Neural-network predictions for possibly hypothetical materials (not calculations):

ML-r2SCAN with HSE06 band edges gives Zr replacing Si (Zr(Si)) in wurtz-stannite Ag2CdSiS4 (growth conditions most conducive to defect formation) (remark: further charges may be stable) a defect formation energy with E_F halfway between the VBM and CBM of 0.81 eV. ML-DFT (r2SCAN) gives EuAu3In3 [Pmmn] a plasma frequency ω_p of 4.09 eV. ML-r2SCAN with hybrid band edges predicts that amorphous Nb2Si2O9 on monolayer WSe2 (remark: a learned potential made the glass; this method failed a lab check) has an electron injection barrier of -0.03 eV. ML-hybrid DFT (HSE06) gives TlLaSnS4 [P21/m] an estimated E_gap of 2.31 eV. ML-r2SCAN+rVV10 predicts that amorphous Nb40Se60 (remark: a learned potential made the glass) has a mass per unit volume of 5.55 g cm⁻³. ML-r2SCAN with HSE06 band edges predicts that O replacing Be (O(Be)) in Be3PtTe4 [P42/mmc] (growth conditions most conducive to defect formation) (remark: further charges may be stable) has a defect formation energy with E_F halfway between the VBM and CBM of 3.02 eV. ML-hybrid DFT (HSE06) gives GeHf2S6 [P42/mnm] a ΔH_f of -1.21 eV/atom. ML-DFT (r2SCAN) gives Ge24S5 [Imm2] a B_0 of 48.6 GPa. ML-r2SCAN, without spin-orbit coupling, over all directions gives NbSb2O5Cl [P-1] a CBM effective mass of 1.12 m0. ML-DFT (r2SCAN) gives Y4PtW2S17 [P-31m] a ΔH_f of -1.17 eV/atom. ML-r2SCAN+rVV10 gives a (011)-oriented surface of KTbZnTe3 [Cmcm] a γ_surf of 0.41 J m-2. ML-r2SCAN+rVV10 gives TaS3(10-1)/As2Te3(201) (remark: this method failed a lab check) a work per unit area to separate the interface into two free surfaces of 0.25 J m-2. ML-r2SCAN+rVV10 gives amorphous Ba31Si30Pb23Zr16 oxynitride with 64% N (remark: a learned potential made the glass) an energy of formation of -1.76 eV/atom. ML-DFT (r2SCAN) predicts that a-ZrO2 covered by NiTc (remark: a learned potential made the glass) has a rigid work of separation of 2.29 J m-2. ML-DFT (r2SCAN) predicts that YZn8IrRu2 [Cmcm] has a B_0 of 134 GPa. ML-hybrid DFT (HSE06) predicts that KSb3O5 [P21/c] has an ε_inf of 3.83.